ML estimates for possibly hypothetical materials (not simulated directly)

According to ML-r2SCAN+rVV10, In(101) on Mo-ended SrMoO3(001) (cubic perovskite structure) (remark: this method failed a lab check) has an interface separation energy of 1.15 J m⁻².
According to ML-r2SCAN+rVV10, Sn(100) bonded to orthorhombic perovskite-structured LaScO3(001) (remark: this method failed a lab check) has an interface separation energy of 0.82 J m⁻².
At the ML-r2SCAN+rVV10 level, Be(0001) bonded to TiO2(101) (rutile type) (remark: this method failed a lab check) shows an interface separation energy of 1.35 J m⁻².
According to ML-r2SCAN+rVV10, Al3Sc(111) bonded to In2O3(110) (bixbyite type) (remark: this method failed a lab check) has an interface separation energy of 1.97 J m⁻².
According to ML-r2SCAN+rVV10, Sn(100) bonded to B-terminated aluminium diboride-structured AlB2(0001) (remark: this method failed a lab check) has an interface separation energy of 1.39 J m⁻².
At the ML-r2SCAN+rVV10 level, Pt3Sn(111) bonded to SnO2-terminated cubic perovskite-structured BaSnO3(001) (remark: this method failed a lab check) shows an interface separation energy of 1.60 J m⁻².
At the ML-r2SCAN+rVV10 level, Ba(110) bonded to paratellurite-structured TeO2(101) (remark: this method failed a lab check) shows an interface separation energy of 3.26 J m⁻².
At the ML-r2SCAN+rVV10 level, Pb(001) on ZnTiO3(0001) (ilmenite structure) (remark: this method failed a lab check) shows an interface separation energy of 0.61 J m⁻².
At the ML-r2SCAN+rVV10 level, Ru(0001) bonded to berlinite-structured AlPO4(10−12) (remark: this method failed a lab check) shows an interface separation energy of 1.01 J m⁻².
According to ML-r2SCAN+rVV10, Os(0001) on LaPO4(010) (monazite structure) (remark: this method failed a lab check) has an interface separation energy of 0.77 J m⁻².
According to ML-r2SCAN+rVV10, Ir(001) on HfC(001) (rock salt structure) (remark: this method failed a lab check) has an interface separation energy of 3.89 J m⁻².
At the ML-r2SCAN+rVV10 level, Rh(001) on TaN(001) (rock salt structure) (remark: this method failed a lab check) shows an interface separation energy of 4.44 J m⁻².
At the ML-r2SCAN+rVV10 level, Sc(0001) bonded to N-terminated ε-Fe2N-structured Ta2N(0001) (remark: this method failed a lab check) shows an interface separation energy of 4.98 J m⁻².
At the ML-r2SCAN+rVV10 level, Sn(100) on MgB2(10−11) (aluminium diboride structure) (remark: this method failed a lab check) shows an interface separation energy of 1.52 J m⁻².
At the ML-r2SCAN+rVV10 level, CuPd(110) on MgF2(100) (rutile structure) (remark: this method failed a lab check) shows an interface separation energy of 0.39 J m⁻².
At the ML-r2SCAN+rVV10 level, Au(111) bonded to TiSi2(111) (C54 type) (remark: this method failed a lab check) shows an interface separation energy of 2.16 J m⁻².